(001)-oriented TiLaGe₄ surface (space group Amm2, orthorhombic) / an ML model of the study of adsorption in HSE06 (starting from r2SCAN's structures) / adsorption energy of H by HSE06 -0.18 eV
Sc4ZrN5 (space group I4/mmm), (001) surface / ML-RPBE / adsorption energy of H by RPBE 0.28 eV
(001)-oriented HfGa₃PCO₁₁ surface (space group Pnma, orthorhombic) / an ML model of the study of adsorption in HSE06 (starting from r2SCAN's structures) / adsorption energy of OH by HSE06 1.90 eV
(0001)-oriented Sr₄ON₂ surface (space group P6₃/mmc, hexagonal) / ML-RPBE / adsorption energy of H by RPBE -0.84 eV
(0001)-oriented BaHf₃N₄ surface (space group P6₃/mmc, hexagonal) / ML-RPBE / adsorption energy of OH by RPBE -1.51 eV
(110)-oriented Ti₃Au surface (space group Pm3̄m, cubic) / ML-RPBE / adsorption energy of C by RPBE 0.18 eV
(001)-oriented NbCoFe₅ surface (space group P4/mmm, tetragonal) / ML-RPBE / adsorption energy of H by RPBE -0.51 eV
(001)-oriented BaSnO₄ surface (space group C2/m, monoclinic) / ML-r2SCAN / adsorption energy of S by r2SCAN 0.64 eV
(001)-oriented SrY₂O₄ surface (space group Pnma, orthorhombic) / an ML model of the study of adsorption in HSE06+D4 (starting from r2SCAN's structures) / adsorption energy of CO by HSE06+D4 -0.52 eV
(101̄1)-oriented V₃NbGaGe₇ surface (space group R3̄m, rhombohedral) / ML-RPBE / adsorption energy of H by RPBE -0.04 eV
(310)-oriented RaNbO₃ surface (space group Pm3̄m, cubic) / ML-RPBE / adsorption energy of H by RPBE -0.42 eV
Nb2CrRu (space group Fm-3m), (331) surface / ML-r2SCAN / adsorption energy of H by r2SCAN -1.03 eV
(112)-oriented Ca₄Al₂Zn₂SnAs₆Se₂ surface (space group I4̄m2, tetragonal) / ML-RPBE / adsorption energy of N by RPBE 0.72 eV
(001)-oriented Cu₆Pt₃Be₂Ge₄ surface (space group I4/mmm, tetragonal) / ML-r2SCAN / adsorption energy of CO by r2SCAN -0.59 eV
(010)-oriented Tm₂Ni₂In surface (space group Cmmm, orthorhombic) / ML-RPBE / adsorption energy of CH3 by RPBE 0.39 eV
(211)-oriented HfCu₄Pd₂ surface (space group P4₂/mnm, tetragonal) / ML-RPBE / adsorption energy of H by RPBE -0.36 eV